compound  method  remark  work of separation [J/m²]
two-layer Nb3SBr7 slab  ML-r2SCAN+rVV10  this method failed a lab check  0.248
two-layer CoS slab  ML-r2SCAN+rVV10  this method failed a lab check  0.412
two-layer ThNBr slab  ML-r2SCAN+rVV10  this method failed a lab check  0.368
two-layer Na2Hf(SH)6 slab  ML-r2SCAN+rVV10  this method failed a lab check  0.287
two-layer HfNCl slab  ML-r2SCAN+rVV10  this method failed a lab check  0.251
two-layer Pb2P2Te5 slab  ML-r2SCAN+rVV10  this method failed a lab check  0.322
bilayer SiP  ML-r2SCAN+rVV10  this method failed a lab check  0.255
two-layer PtSe slab  ML-r2SCAN+rVV10  this method failed a lab check  0.582
two-layer MnGa2S4 slab  ML-r2SCAN+rVV10  this method failed a lab check  0.298
two-layer CoInP2Se6 slab  ML-r2SCAN+rVV10  this method failed a lab check  0.271
bilayer TaSe4Cl  ML-r2SCAN+rVV10  this method failed a lab check  0.282
two-layer Li3TeO3(OH) slab  ML-r2SCAN+rVV10  this method failed a lab check  0.290
two-layer CaBr2 slab  ML-r2SCAN+rVV10  this method failed a lab check  0.173
WSe2 homobilayer with 3R stacking  ML-r2SCAN+rVV10  this method failed a lab check  0.350
bilayer Sb4Te3Se3  ML-r2SCAN+rVV10  this method failed a lab check  0.310
bilayer HgPSe3  ML-r2SCAN+rVV10  this method failed a lab check  0.272
two-layer AuSe2Br slab  ML-r2SCAN+rVV10  this method failed a lab check  0.278
Ga2Si2O5(OH)4 bilayer (space group No. 1)  ML-r2SCAN+rVV10  this method failed a lab check  0.371
two-layer GeSe2 slab  ML-r2SCAN+rVV10  this method failed a lab check  0.262
two-layer NiSb2Se4 slab  ML-r2SCAN+rVV10  this method failed a lab check  0.342
two-layer CdAlCl4 slab  ML-r2SCAN+rVV10  this method failed a lab check  0.165
two-layer GeTe slab  ML-r2SCAN+rVV10  this method failed a lab check  0.343
two-layer SnSe3 slab  ML-r2SCAN+rVV10  this method failed a lab check  0.295
two-layer AcTe2Se slab  ML-r2SCAN+rVV10  this method failed a lab check  0.361